Approximate values from a learned model (not simulated directly):

When amorphous Ti-doped SiO2 (13 cation % Ti) is calculated with an ML model of a learned potential, the mass per unit volume is 2.26 g/cm^3.
We ran ML-r²SCAN+rVV10 with HSE06 band edges on Ia-3 Gd2O3(110) covered by I4_1/amd ScPO4(100) (remark: 4f levels left out) and found that its valence band lineup (film measured from the substrate) is -1.13 eV.